Surrogate-model predictions

We ran estimated r2SCAN+rVV10 on a GaSb(110) [F-43m]/TiCoSb(110) [F-43m] junction and found that its work per unit area to separate the interface into two free surfaces is 2.43 J/m².
We ran estimated r2SCAN+rVV10 on a Rh(110) [Fm-3m]/MgAl2Se4(0001) [R-3m] junction (remark: this method failed a lab check: work of separation) and found that its work per unit area to separate the interface into two free surfaces is 1.08 J/m².